To the reader: each result here is what a machine-learned model estimates the named functional would give, not a calculation or measurement. Some random noise has been added.

In the case of the (B_{i} + Hf_{i}) complex in zinc-blende gallium arsenide (F-43m, #216), the pair binding energy (neutral defects, > 0 is attractive) from ML-predicted HSE06 is 2.23 eV.
In this work, the binding energy (positive if they attract) (between neutral defects) for a Ti–vacancy defect pair (Ti_Be–V_Be) in wurtzite BeO (P6₃mc, No. 186) at the ML-predicted HSE06 level is 7.0 eV.
Applied to a B-for-Zn substitution next to a Sb-for-S substitution in zinc-blende ZnS (F-43m, No. 216), ML-predicted HSE06 gives the binding energy (positive if they attract) (between neutral defects) as 3.46 eV.
Turning to a pair made of a La dopant on a Si site and an interstitial Ta atom in beta-silicon nitride, the ML-predicted HSE06 complex binding energy (positive = bound) for neutral defects amounts to 6.96 eV.
Method: ML-predicted HSE06; property: pair binding energy (energy of the isolated neutral defects minus that of the neutral pair); structure: the O-on-Se substitution immediately neighbouring substitutional H on the Se site in ML MoSe₂; value: 0.3 eV.
The ML-predicted HSE06 result for the pair stabilization energy (energy saved by combining two neutral defects into a neutral complex) of the first-neighbour pair formed by Ba on the Mo sublattice and an extra Mn atom on the monolayer in ML MoS₂ is 2.7 eV.
Density functional theory with ML-predicted HSE06 puts the binding energy (positive if bound) for neutral pair from neutral constituents for Na on Sn's site next to interstitial Pt in alpha-SnO (P4/nmm) at 0.73 eV.
